Approximate values: calculated results with some random noise added.

For R-3 NiTiO3(0001) grown on R-3m Bi2Se3(0001), the interfacial work of separation expected from approximate r²SCAN+rVV10 is about 1.07 J/m2.
The approximate HSE06 + spin-orbit coupling data give the conduction band offset (second layer relative to the first layer) for In0.1875Ga0.8125As0.6875Sb0.3125/AlSb0.3125As0.6875 on a (001) AlAs0.6875Sb0.3125 substrate as 0.47 eV.
At the approximate hybrid DFT (HSE06) level, the double donor level (2+/1+) above Ev for the (C_{Ga}–Va_{Ga}) defect complex in wurtzite GaN (P63mc, No. 186) is 0.6 eV.
Going by approximate hybrid DFT (HSE06), the complex binding energy for C_{Si}^{×} + P_{Si}^{•} ⇌ (C_{Si}–P_{Si})^{•} (positive if bound) for the (C_{Si}–P_{Si}) defect complex in diamond cubic Si (Fd-3m, No. 227) should be about -0.30 eV.
Note on P2/c InNbO4(110) grown on Ia-3 Gd2O3(110): interfacial work of separation with approximate r²SCAN+rVV10 is 2.39 J/m2.
